ML-HSE06 gives AgAlBeSe6Zn3 (space group I-42m) a predicted energy band gap of 2.5 eV.
ML-HSE06 gives KSe4TeTl (space group C2/c) a predicted energy band gap of 1.2 eV.
ML-HSE06 gives BaBiMgSn (space group P4/nmm) a predicted energy band gap of 0.0 eV.
ML-HSE06 predicts that N32VZr31 (space group R-3m) has a predicted energy band gap of 0.0 eV.
ML-HSE06 predicts that BeF6Zn2 (space group Pmma) has a predicted energy band gap of 7.0 eV.
ML-GW (G0W0@r²SCAN) gives BaPtS2 (space group Cmcm) a predicted energy band gap of 1.2 eV.
ML-HSE06 gives NbPd4Pt3Sr2Zn7 (space group Fmmm) a predicted energy band gap of 0.0 eV.
ML-GW (G0W0@r²SCAN) gives calcium pyroborate (Ca2B2O5) (space group P21/c) a predicted energy band gap of 8.0 eV.
ML-DD-r²SCANH with spin-orbit coupling predicts that CaTa4O11 (space group P6322) has a predicted energy band gap of 5.8 eV.
ML-GW (G0W0@r²SCAN) gives F6Hg2Mg (space group P321) a predicted energy band gap of 4.8 eV.
ML-HSE06 predicts that BiCuGdO5Sr (space group P1) has a predicted energy band gap of 2.3 eV.
ML-DD-r²SCANH with spin-orbit coupling gives SrAgAs (space group P63/mmc) a predicted energy band gap of 0.5 eV.
ML-HSE06 gives Lu2MgO4 (space group Pnma) a predicted energy band gap of 5.1 eV.
ML-DD-r²SCANH with spin-orbit coupling predicts that Ba4Sc7HfZr4AsS23 (space group P1) has a predicted energy band gap of 2.2 eV.
ML-HSE06 predicts that Cl6Na2Pa (space group P42/mnm) has a predicted energy band gap of 3.4 eV.
ML-HSE06 gives La2Mg2Te5 (space group Pmc21) a predicted energy band gap of 1.1 eV.
ML-HSE06 predicts that RbLuMgS3 (space group Cmcm) has a predicted energy band gap of 3.9 eV.
ML-HSE06 predicts that Ba2CuO6Ta (space group I4/mmm) has a predicted energy band gap of 1.8 eV.
ML-DD-RSH-CAM with spin-orbit coupling gives luzonite-type Ga3InN4 a predicted energy band gap of 2.4 eV.
ML-HSE06 predicts that I3OV (space group P212121) has a predicted energy band gap of 1.1 eV.
ML-HSE06 gives GaH10Li4Re (space group Cmc21) a predicted energy band gap of 3.2 eV.
ML-HSE06 gives Bi2SSe2 (space group Cmc21) a predicted energy band gap of 1.3 eV.
ML-HSE06 gives C6H12O8·H2O (space group P-1) a predicted energy band gap of 6.5 eV.
ML-HSE06 predicts that H9C14Br4N3O3 (space group P-1) has a predicted energy band gap of 3.1 eV.
ML-HSE06 gives SSr6Te5 (space group C2/m) a predicted energy band gap of 2.4 eV.
ML-HSE06 predicts that N8Sc3Zr5 (space group R-3m) has a predicted energy band gap of 0.0 eV.
ML-HSE06 gives AlAu6Ge3Mg3S13 (space group I-4) a predicted energy band gap of 0.0 eV.
ML-HSE06 gives Al3Bi21Ir4O48 (space group Cmme) a predicted energy band gap of 0.8 eV.
ML-HSE06 gives CoHf4S8 (space group C2/m) a predicted energy band gap of 0.0 eV.
ML-HSE06 gives Ba2GaPrSe5 (space group Cmc21) (remark: 4f levels left out) a predicted energy band gap of 1.8 eV.
ML-HSE06 gives CdO16Sr14Zn (space group P4/mmm) a predicted energy band gap of 3.6 eV.
ML-HSE06 gives As2CoCr (space group Pmn21) a predicted energy band gap of 0.0 eV.